Machine-learning estimates, not calculations

crystal  functional  work of interfacial separation [J m-2]
cubic YRh<sub>2</sub> (110)/hexagonal Zn (0001) junction  ML-predicted r2SCAN+rVV10  3